ML PtTe2/NbC(100) interface; ML-r²SCAN+rVV10 with HSE06 band edges (remark: this method failed a lab check); Φ_Bn: 0.50 eV
largely disordered ReTl/Al2O3 gate stack; ML-r2SCAN (remark: a learned potential made the glass; this method failed a lab check); effective metal work function: 3.98 eV
PbHfO3/LaLu0.5Sc0.5O3, (001) orientation, at the in-plane lattice constant of SrTiO3; an ML model of a dielectric-dependent hybrid + spin-orbit coupling (remark: this method failed a lab check); barrier height for holes going from the first layer to the second layer: 0.40 eV
Cs2Sn2O3 in Pbcm; ML-r2SCAN; formation energy per atom: -1.56 eV atom⁻¹
ZrBaO3 in I4/mcm, La on the Ba site, under the most favorable growth conditions for the defect; ML-r²SCAN with HSE06 band edges (remark: further charges may be stable); defect formation energy at mid-gap: -1.56 eV
In dissolved in Co at 750 K; ML-r2SCAN; ΔG_seg (bulk → GB): -0.68 eV
ZrN0.36O1.45 on Si3Ge; ML-r²SCAN with hybrid band edges (remark: a learned potential made the glass; this method failed a lab check); barrier height for electrons going from the semiconductor to the insulator: 0.97 eV
AgZn contact on O-terminated diamond(111); ML-r²SCAN with HSE06 band edges (remark: this method failed a lab check); Φ_Bn: 4.05 eV